# Output of a DFT surrogate for possibly hypothetical materials

According to ML-r²SCAN, orthorhombic PdAgTe₂ [Pmma, orthorhombic] has a shear modulus of 16.9 GPa.